A fitted model's guesses for real and hypothetical materials

Formula, Symmetry, Method, 589 nm absorption coefficient due to k-conserving transitions [per μm]
LiCeS2, "I41/amd, No. 141", ML-r2SCAN+U shifted to the HSE06 gap, 0
Ca4Sc3AsS2O8, C2, ML-r2SCAN shifted to the HSE06 gap, 0
BeZrNi2Sb2, "I-42d, No. 122", ML-r2SCAN shifted to the HSE06 gap, 42
Cs2ThSnS4, "P2/m, No. 10", ML-r2SCAN+rVV10 shifted to the HSE06 gap, 0